# Properties predicted by machine learning

We ran ML-HSE06 hybrid DFT on the monoclinic Ni4FeGe2S7(100) surface (C2) (from the bulk band edges) and found that its ionisation energy is 6.0 eV. We ran ML-r²SCAN+rVV10 on the monoclinic Ca3SI3Br(100) surface (P2_1/m) (from the bulk band edges) and found that its ionisation energy is 6.5 eV. We ran ML-r2SCAN meta-GGA on the (110) surface of NaBCl4 (I-42m) (from the bulk band edges) and found that its ionisation energy is 8.1 eV. When the monoclinic Ra3ZnO4(010) surface (Cm) (from the bulk band edges) is calculated with ML-HSE06 hybrid DFT, the ionisation energy is 3.6 eV. We ran ML-HSE06 hybrid DFT on the orthorhombic Ca2MoO4(001) surface (Pbca) (from the bulk band edges) and found that its ionisation energy is 2.9 eV. We ran ML-r2SCAN meta-GGA on the triclinic Ca9Zr6S14O7(001) surface (P-1) (from the bulk band edges) and found that its ionisation energy is 5.6 eV. When the triclinic CuBe2(PO4)2(010) surface (P-1) (from the bulk band edges) is calculated with ML-HSE06 hybrid DFT, the ionisation energy is 9.0 eV. When the orthorhombic Ba4BeSi2N6(010) surface (Fddd) (from the bulk band edges) is calculated with ML-HSE06 hybrid DFT, the ionisation energy is 2.2 eV. When the (010) surface of SrNa2NiF6 (P21/c) (from the bulk band edges) is calculated with ML-r²SCAN+U, the ionisation energy is 7.2 eV. We ran ML-HSE06 hybrid DFT on the monoclinic AsO2(11-1) surface (P2_1/c) (from the bulk band edges) and found that its ionisation energy is 8.1 eV. We ran ML-HSE06 hybrid DFT on the monoclinic KNa2GdI6(010) surface (C2) (from the bulk band edges) and found that its ionisation energy is 6.8 eV. We ran ML-r²SCAN+rVV10 on the monoclinic BiO2(110) surface (C2/m) (from the bulk band edges) and found that its ionisation energy is 5.6 eV. When the (010) surface of CuAlSeO (Cc) (from the bulk band edges) is calculated with ML-HSE06 hybrid DFT, the ionisation energy is 6.0 eV. We ran ML-HSE06 hybrid DFT on the (010) surface of RuP2 (Pnnm) (from the bulk band edges) and found that its ionisation energy is 6.2 eV. When the (110) surface of BaGe2O5 (P-1) (from the bulk band edges) is calculated with ML-HSE06 hybrid DFT, the ionisation energy is 7.4 eV. When the orthorhombic LaCa2NbN4(010) surface (Pmn2_1) (from the bulk band edges) is calculated with ML-r2SCAN meta-GGA, the ionisation energy is 3.3 eV. We ran ML-r2SCAN meta-GGA on the (011) surface of CaCu2O3 (Pmmn) (from the bulk band edges) and found that its ionisation energy is 4.7 eV. We ran ML-r²SCAN+rVV10 on the (010) surface of Y3GaS6 (Cmc21) (from the bulk band edges) and found that its ionisation energy is 7.2 eV. We ran ML-r2SCAN meta-GGA on the triclinic Be2As2O7(101) surface (P-1) (from the bulk band edges) and found that its ionisation energy is 8.4 eV. We ran ML-HSE06 hybrid DFT on the (001) surface of MgSrZn2Se4 (I-42m) (from the bulk band edges) and found that its ionisation energy is 6.2 eV. When the monoclinic P2Se3(100) surface (C2/m) (from the bulk band edges) is calculated with ML-r²SCAN+rVV10, the ionisation energy is 5.1 eV. We ran ML-r²SCAN+U on the (100) surface of FeNi2Mo3O12 (C2/m) (from the bulk band edges) and found that its ionisation energy is 6.4 eV. We ran ML-HSE06 hybrid DFT on the (111) facet of marrite (AgPbAsS3) (from the bulk band edges) and found that its ionisation energy is 5.8 eV. When the (101) surface of BeB2O4 (P21/m) (from the bulk band edges) is calculated with ML-r2SCAN meta-GGA, the ionisation energy is 8.2 eV.